Estimates, from a fitted model

Columns: ML-estimated Debye characteristic temperature [kelvin]; ML-estimated thermal conductivity k [W m⁻¹ K⁻¹]; ML-estimated linear thermal expansivity [10⁻⁶/K]
Sr2Sb2Pt2SF2: 198 3.0 16.8
LuAs₂Au: 202 12 13.6
Tc₂BMo: 496 30 6.5
Sc11Fe4: 326 4.2 12.0
Ta₂.₈₅Nb₀.₁₅I₇ (Cmce): 121 1.1 22.7
Tb₃Co₁₃B₂: 351 17 10.6
ZrRh₂Sn: 316 13 10.6
EuPtBi: 166 5.0 13.0
CeGe₂Au: 239 11 14.9
Cr₀.₉₇Fe₀.₀₃B₂ (P6/mmm): 933 38 9.8
Cs₂LiVF₆: 259 1.3 23.9
Al₃Fe: 572 6.9 12.4
CeRhGa4Si2: 319 16 12.6
YbPt4Ge12: 202 7.9 11.1
LaPdAl₃: 364 29 12.7
FeH₃Os₄O₁₂ (Im3̄): 411 4.6 5.8
Ge₂SiO₄: 380 3.3 11.0
KSn9Ge2 (P6/mmm): 182 11 19.1
Ni₀.₁Nb₀.₉: 303 25 8.0
GdZr10Mo2: 234 7.6 7.3
PbBiO(PO4) (C2/m): 262 1.4 15.4
GaVMo₂O₈: 493 3.4 8.1
TaNbFe: 332 14 7.4
TaPd2B2 (Cc): 351 21 9.0
Sn0.8Ge0.2Pd: 247 32 15.0
Sc₄Ti₁₂S₁₃: 478 3.7 12.2
Sb1.5H0.5: 180 4.2 15.4
Pb₂Ir (Fddd): 158 10 14.4
RuPd2Sn: 255 24 13.3
TiNiSn₂ (Cmcm): 306 12 13.3
Li2EuI4: 149 0.75 30.9
Ti₂H₆Os: 458 8 13.5